According to ML-r²SCAN+rVV10, trigonal PbSe6Th2 in P-31m has a mean electron mass of 0.46 m_e.